# Learned estimates of DFT results for materials that may not exist

With ML-r²SCAN+rVV10 with HSE06 band edges, we obtain for the tetragonal barium titanate (100)/monoclinic dicopper tin trisulfide (010) interface a VBO (BaTiO3 relative to Cu2SnS3) of -2.05 eV.
Calculations on the AlGaAs (Al fraction 0.25)/GaPSb (Sb fraction 0.125) heterojunction, strained to GaAs (001) with ML-HSE06 + SOC (remark: this method failed a lab check) yield a CBO (GaP0.875Sb0.125 relative to Al0.25Ga0.75As) of -0.06 eV.
With ML-HSE06 on a learned potential's paths, we obtain for Zn migration by the interstitial mechanism in ZnP2 (C2/c) (charge: 2, path: the easiest) an E_mig of 0.45 eV.
With ML-LDA, we obtain for orthorhombic AuPb (Cmcm) a predicted band gap of 0.00 eV.
With ML-r²SCAN with HSE06 band edges, we obtain for Cr on Ge's site in Cd2GeSiP4 (I-4) (in the growth that favours it most) (remark: further charges may be stable) a defect formation energy at mid-gap of 1.19 eV.
Calculations on amorphous As33Te42Se25 with ML-r²SCAN+rVV10 (remark: a learned potential made the glass) yield an elastic modulus of 17.4 GPa.
Calculations on orthorhombic Sc2P2Cu (011) (Immm) with ML-r²SCAN yield a work function φ of 4.21 eV.
Calculations on the (120) surface of InAsO4·H2O (P-1) with ML-r²SCAN+rVV10 yield a VBM depth below vacuum of 7.57 eV.
Calculations on triclinic Zn3CrO6 (P-1) with ML-r²SCAN+rVV10 yield an effective mass (holes) of 2.82 mₑ.
With ML-r²SCAN+rVV10, we obtain for trigonal Tl2Y2Te3Se (P3m1) an effective mass (holes) of 0.279 mₑ.
Calculations on monoclinic C10H8N6 (P21) with ML-r²SCAN+rVV10 yield a formation energy of 0.08 eV per atom.
With ML-r²SCAN, we obtain for BaSr2CaZr2O8 (I4mm) a static dielectric constant κ of 50.7.
Calculations on the 1L-MoS2/zirconium carbide (100) interface with ML-r²SCAN+rVV10 yield an ideal work of separation (unrelaxed) of 0.58 J m⁻².
With ML-r²SCAN, we obtain for ScCu2Ga/H-terminated diamond(111) an areal energy density of the interface of 0.09 J m⁻².
With ML-r²SCAN, we obtain for orthorhombic AlAs (011) (Pnma) a specific surface energy of 0.62 J m⁻².
With ML-r²SCAN+rVV10 with HSE06 band edges, we obtain for orthorhombic germanium selenide (100) with an orthorhombic platinum monogermanide (101) overlayer (remark: this method failed a lab check) a Schottky barrier height for electrons of 0.71 eV.